Surrogate-model predictions for materials that may not exist.

ML-HSE06 + SOC run on In0.25Ga0.75As/Zn0.5Cd0.5S on MgTe(001) (remark: this method failed a lab check) finished: conduction band offset of the second layer with respect to the first layer = 0.5 eV
ML-HSE06 + SOC run on junction between GaAsP (P content 37.5%) and AlPSb (Sb content 68.75%), (001) orientation, at the in-plane lattice constant of In₀.₁₂₅Al₀.₈₇₅Sb (remark: this method failed a lab check) finished: conduction band offset of the second layer with respect to the first layer = 0.7 eV
ML-HSE06 + SOC run on junction between AlGaAs (Al content 62.5%) and In₀.₁₈₇₅Al₀.₇₅Ga₀.₀₆₂₅As₀.₉₃₇₅Sb₀.₀₆₂₅, (110) orientation, at the in-plane lattice constant of GaAs (remark: this method failed a lab check) finished: conduction band offset of the second layer with respect to the first layer = -0.2 eV
ML-HSE06 + SOC run on junction between InGaAs (In content 87.5%) and In₀.₁₂₅Al₀.₆₂₅Ga₀.₂₅As, (001) orientation, at the in-plane lattice constant of In₀.₉₃₇₅Ga₀.₀₆₂₅As (remark: this method failed a lab check) finished: conduction band offset of the second layer with respect to the first layer = 0.8 eV
ML-HSE06 + SOC run on junction between SiGe (Ge content 87.5%) and Zn₀.₂₅Cd₀.₂₅Mg₀.₅S, (110) orientation, at the in-plane lattice constant of GaAs (remark: this method failed a lab check) finished: conduction band offset of the second layer with respect to the first layer = 0.0 eV
ML-HSE06 + SOC run on junction between In₀.₇₅Ga₀.₂₅As₀.₂₅P₀.₇₅ and In₀.₇₅Ga₀.₂₅As₀.₃₁₂₅P₀.₆₈₇₅, (001) orientation, at the in-plane lattice constant of GaAs (remark: this method failed a lab check) finished: conduction band offset of the second layer with respect to the first layer = 0.0 eV
ML-HSE06 + SOC run on GaAs/Hg0.375Zn0.625S on Ge(110) (remark: this method failed a lab check) finished: conduction band offset of the second layer with respect to the first layer = -0.6 eV
ML-HSE06 + SOC run on junction between SiGe (Ge content 75%) and SiGe (Ge content 84.375%), (001) orientation, at the in-plane lattice constant of CdS (remark: this method failed a lab check) finished: conduction band offset of the second layer with respect to the first layer = 0.1 eV
ML-HSE06 + SOC run on junction between ZnCdSe (Zn content 12.5%) and Zn₀.₃₁₂₅Cd₀.₁₈₇₅Mg₀.₅Se, (001) orientation, at the in-plane lattice constant of In₀.₈₁₂₅Al₀.₁₈₇₅Sb (remark: this method failed a lab check) finished: conduction band offset of the second layer with respect to the first layer = 0.6 eV
ML-HSE06 + SOC run on junction between InGaN (In content 6.25%) and GaN, (101̄0) orientation, at the in-plane lattice constant of GaN (remark: this method failed a lab check) finished: conduction band offset of the second layer with respect to the first layer = 0.2 eV
ML-HSE06 + SOC run on junction between Ge and In₀.₄₃₇₅Ga₀.₅₆₂₅As₀.₇₅Sb₀.₂₅, (001) orientation, at the in-plane lattice constant of In₀.₂₅Al₀.₇₅As (remark: this method failed a lab check) finished: conduction band offset of the second layer with respect to the first layer = -0.1 eV
ML-HSE06 + SOC run on junction between In₀.₃₁₂₅Al₀.₆₈₇₅As₀.₃₁₂₅P₀.₆₈₇₅ and AlGaAs (Al content 62.5%), (001) orientation, at the in-plane lattice constant of GaAs (remark: this method failed a lab check) finished: conduction band offset of the second layer with respect to the first layer = 0.2 eV
ML-HSE06 + SOC run on In0.875Al0.125P/InAs0.875Sb0.125 on InAs(001) (remark: this method failed a lab check) finished: conduction band offset of the second layer with respect to the first layer = -0.6 eV
ML-HSE06 + SOC run on junction between HgMgSe (Hg content 68.75%) and AlAsSb (Sb content 93.75%), (001) orientation, at the in-plane lattice constant of Al₀.₅Ga₀.₅Sb (remark: this method failed a lab check) finished: conduction band offset of the second layer with respect to the first layer = 1.5 eV
ML-HSE06 + SOC run on junction between AlAsP (P content 56.25%) and Al₀.₈₇₅Ga₀.₁₂₅As₀.₄₃₇₅P₀.₅₆₂₅, (001) orientation, at the in-plane lattice constant of In₀.₆₂₅Ga₀.₃₇₅P (remark: this method failed a lab check) finished: conduction band offset of the second layer with respect to the first layer = 0.1 eV
ML-HSE06 + SOC run on junction between In₀.₄₃₇₅Al₀.₅₆₂₅As₀.₆₂₅P₀.₃₇₅ and In₀.₁₂₅Ga₀.₈₇₅As₀.₃₁₂₅P₀.₆₈₇₅, (001) orientation, at the in-plane lattice constant of InP (remark: this method failed a lab check) finished: conduction band offset of the second layer with respect to the first layer = -0.3 eV